# A fitted model's guesses for real and hypothetical materials

Rb8Sr7Li2Sb8 (space group Pnma) by ML-r2SCAN+rVV10 -> effective mass of electrons 0.34 m_e
Nb3Ga on c-BN(110) by ML-r2SCAN with HSE06 band edges (remark: this method failed a lab check) -> n-type barrier height 2.98 eV
NbCaSi2O7 (space group Amm2) by ML-r2SCAN -> bulk modulus K 132 GPa
Ge5Zr2Ti3O15 (space group Pmm2) by ML-HSE06 -> predicted band gap 2.54 eV
Fe4Cu9Pd3 (space group P-3m1), (0001) surface by ML-r2SCAN -> DFT-r2SCAN adsorption energy of atomic oxygen 1.18 eV
In6CO12 (space group R-3), temperature: 300 by ML-r2SCAN -> average lattice thermal conductivity κ_L at 300 K without isotope scattering (Boltzmann transport equation, r2SCAN) 2.96 W m-1 K-1
ZnPt3Ce2Si4 (space group P-4m2) by ML-r2SCAN -> predicted band gap 0.00 eV
FeIn3ZnTeS4 (0001) surface (space group P3m1) by ML-r2SCAN+rVV10 -> workfunction 4.99 eV